Learned estimates of DFT results for real and hypothetical materials (not simulated directly).

ML-r2SCAN+rVV10 gives Cs3PbSb3 [Cm] a bulk modulus of 14 GPa.
ML-r²SCAN predicts that tetragonal Hg₇CuMn₂₄N₇O [P4̄2m] has a bulk modulus of 100 GPa.
ML-r²SCAN predicts that rhombohedral Pt₆Ca₂SiC [R3̄m] has a bulk modulus of 163 GPa.
ML-r²SCAN gives tetragonal Be₂CuBSe₄ [I4̄2m] a bulk modulus of 87 GPa.
ML-r²SCAN gives hexagonal W₃ThRb₂O₁₂ [P6₃/m] a bulk modulus of 64 GPa.
ML-r2SCAN+rVV10 gives trigonal MgLaRbBr₆ [P3̄1c] a bulk modulus of 16 GPa.
ML-r2SCAN+rVV10 predicts that monoclinic SrGe₂F₆ [C2/m] has a bulk modulus of 23 GPa.
ML-r²SCAN gives MgSO4 [I41/a] a bulk modulus of 103 GPa.
ML-r2SCAN+rVV10 predicts that rhombohedral ZnK₂Se₂ [R3̄m] has a bulk modulus of 19 GPa.
ML-r2SCAN+D4 gives trigonal Cd₄O₅H₂ [P3̄m1] a bulk modulus of 88 GPa.
ML-r²SCAN predicts that Zn3BeB6O13 [R3m] has a bulk modulus of 205 GPa.
ML-r²SCAN predicts that tetragonal Be₃Zn₆Te₄Pb₃Se₈ [I4̄2d] has a bulk modulus of 50 GPa.
ML-r²SCAN predicts that Lu3Te4 [Cmmm] has a bulk modulus of 49 GPa.
ML-r²SCAN predicts that trigonal TaTiInO₆ [P312] has a bulk modulus of 191 GPa.
ML-r²SCAN predicts that Na2La2Ti2HfO10 [I4/mmm] has a bulk modulus of 131 GPa.
ML-r²SCAN gives monoclinic Sn₂Ni₂Ca [C2/m] a bulk modulus of 77 GPa.
ML-r2SCAN+rVV10 predicts that rhombohedral Ge₄S₃O [R3̄m] has a bulk modulus of 34 GPa.
ML-r²SCAN predicts that hexagonal PdCuGa₂Ti₆Ba [P6₃mc] has a bulk modulus of 86 GPa.
ML-r²SCAN gives tetragonal Ta₇Si₅Te₆Se [P4̄m2] a bulk modulus of 47 GPa.
ML-r2SCAN+D4 predicts that monoclinic V₂CuSe₄ [Pm] has a bulk modulus of 64 GPa.
ML-r²SCAN predicts that orthorhombic PdRhMoW [Pmmm] has a bulk modulus of 288 GPa.
ML-r²SCAN gives Al4Si3O12 [I222] a bulk modulus of 185 GPa.
ML-r²SCAN predicts that orthorhombic Cu₄Ga₃Tm₃Ge [Immm] has a bulk modulus of 103 GPa.
ML-r²SCAN predicts that Mg4Ga [I4/m] has a bulk modulus of 45 GPa.